Neural-network predictions for materials that may not exist (not simulated directly).

non-crystalline SnO2-In2O3-SiO2 (23.1 mol% SiO2 and 15.6 mol% In2O3, balance SnO2) / ML-r2SCAN+rVV10 (remark: a learned potential made the glass) / material density 5.83 g cm⁻³
Fm-3m LiBr (110)/Immm LiC (101) / ML-r2SCAN+rVV10 (remark: this method failed a lab check) / ideal work of separation (W_sep) 0.40 J/m^2
BeBa deposited on amorphous SiO2 / ML-r²SCAN (remark: a learned potential made the glass; this method failed a lab check) / effective gate work function φ_m,eff 2.80 eV
Al2Zn2AgTeS7 [C2], (11-1) surface / ML-r2SCAN+rVV10 / E_surf 0.47 J/m^2
ZrSn15O32 [Fmmm] / ML-r²SCAN / electron effective mass m* 0.243 m_0
Pm-3m MgAu (110)/Fm-3m CdF2 (111) / ML-r2SCAN+rVV10 with HSE06 band edges (remark: this method failed a lab check) / Schottky barrier Φ_n 0.12 eV
Ag8Ga7AlSe16 [R-3m] / ML-HSE06 / predicted band gap E_g 0.12 eV
V3Ru2 [I4/mmm], (001) surface / ML-r²SCAN / E_surf 2.84 J/m^2
Si0.5Ge0.5/In0.4375Al0.5625As0.5P0.5 on In0.25Al0.75As(001) / ML-HSE06+SOC (remark: this method failed a lab check) / conduction band step from the first layer to the second layer 0.53 eV
V2NiRh3 [Cmmm], (110) surface / ML-r²SCAN / work function 4.36 eV
non-crystalline La2O3/Ta2O5-doped SiO2 (15.3 mol% La2O3 and 2.4 mol% Ta2O5) / ML-r²SCAN (remark: a learned potential made the glass) / energy of formation (E_form) -3.13 eV/atom
ScIr/GaN (0001) metal-semiconductor junction / ML-r2SCAN with HSE06 band edges (remark: this method failed a lab check) / Schottky barrier Φ_n 0.64 eV
Ge in the W matrix (T = 750 K) / ML-r²SCAN / grain boundary segregation free energy -1.49 eV
Pt(111) on BeO(10−10) (wurtzite structure) / ML-r2SCAN+rVV10 (remark: this method failed a lab check) / separation work 0.79 J/m^2
Cr(110) on BaO(110) (rock salt structure) / ML-r2SCAN+rVV10 (remark: this method failed a lab check) / separation work 1.68 J/m^2
CaWON2 [P1] / ML-r²SCAN / low-frequency dielectric constant 51.9
Cu2InBSe4 [I-4], Mg on In's site / ML-HSE06 (remark: further charges may be stable) / charge-state transition level (0/-) referenced to the VBM 0.04 eV
MgNi12Si7 [R-3] / ML-r²SCAN / formation energy -0.46 eV/atom
Ir(001) on VN(001) (rock salt structure) / ML-r2SCAN+rVV10 (remark: this method failed a lab check) / separation work 3.14 J/m^2
B2As4O13 [C2/c], O vacancy / ML-HSE06 (remark: further charges may be stable) / charge-state transition level (0/-) referenced to the VBM 4.12 eV
K0.5Na0.5NbO3/La0.5Y0.5Al0.25Sc0.75O3 on KTaO3(001) / an ML model of a dielectric-dependent hybrid+SOC (remark: this method failed a lab check) / valence band step from the second layer to the first layer 0.14 eV
Mg3FeO4 [P-1] / ML-HSE06 / ion-clamped dielectric constant 3.42
Y3Zn2Al [P4/mmm] / ML-r2SCAN+rVV10 / formation energy -0.42 eV/atom
Ba3As2Sb [P-62m] / ML-r2SCAN and r2SCAN+rVV10 / ion-clamped dielectric constant 8.1
CaIrAg2 [Cmcm] / ML-r²SCAN / formation energy -0.12 eV/atom
I4/mmm Rb2HgO2 (001)/F-43m TaRuSb (110) / ML-r2SCAN+rVV10 (remark: this method failed a lab check) / ideal work of separation (W_sep) 0.59 J/m^2
InGaO3 [R-3], Si on Ga's site / ML-r2SCAN with HSE06 band edges (remark: further charges may be stable) / charge-state transition level (+/0) referenced to the VBM 3.39 eV
Cmc21 ZrGeTe4 (010)/I-42d CuGaSe2 (101) interface / ML-r2SCAN+rVV10 with HSE06 band edges / valence band step from the substrate to the film 0.48 eV
TiCu2Al/α-Ga2O3 (11-20) metal-semiconductor junction / ML-r2SCAN with HSE06 band edges (remark: this method failed a lab check) / Schottky barrier Φ_n 0.34 eV
La2YInO6 [P21/c] / ML-r²SCAN / bulk modulus B 149 GPa
film of amorphous Si0.6Sn0.4O2 on 4H-SiC / ML-r2SCAN with hybrid band edges (remark: a learned potential made the glass; this method failed a lab check) / electron barrier height -0.07 eV
non-crystalline Se65Ge21Si14 / ML-r2SCAN+rVV10 (remark: a learned potential made the glass) / material density 3.76 g cm⁻³